Surrogate-model predictions

estimated HSE06 predicts that Cu occupying one Zr site in the first coordination shell of an interstitial F atom in monoclinic ZrO2 has a binding energy (attraction positive) for Cu_Zr(-1) + F_i(-1) → Cu_Zr–F_i(-2) of 0.93 eV.

ML-HSE06 predicts that Bi on C's site next to Sb on Si's site in 4H-SiC has a binding energy associated with Bi_C(-1) + Sb_Si(+1) → Bi_C–Sb_Si(0) of 0.58 eV.

surrogate HSE06 gives a nearest-neighbor pair of Si in place of one O atom and La on the Hf site in monoclinic HfO2 a pair binding energy at total charge -2 of 0.24 eV.

ML-HSE06 predicts that Te replacing a N atom next to a V_Ga vacancy in wurtzite GaN (remark: shallow levels aren't counted) has a transition level above valence band (+1/0) of 1.35 eV.

ML-HSE06 gives Mg on Ga's site next to interstitial Na in beta-Ga2O3 (remark: shallow levels aren't counted) a transition level below conduction band (+1/0) of 3.74 eV.

ML-estimated hybrid DFT (HSE06) gives a carbon-on-boron substitution next to interstitial vanadium in h-BN in P6₃/mmc a binding energy (positive if they attract) (C_B(0) + vanadium_i(0) → C_B–vanadium_i(0)) of 2.07 eV.

estimated HSE06 predicts that As at a site normally held by Si with the Cr_i defect as its nearest neighbour in alpha-quartz SiO2 in P3221 has a binding energy (positive if they attract) (As_Si(-1) + Cr_i(0) → As_Si–Cr_i(-1)) of 1.22 eV.

ML-HSE06 predicts that Li substituting for Al paired with a missing Al atom in α-Al2O3 (remark: shallow levels aren't counted) has an energy of the 0/-1 transition above the valence band top of 1.61 eV.

estimated HSE06 gives the In_Zn-K_i pair in wurtzite ZnO in P63mc a binding energy of the +2 complex of -0.48 eV.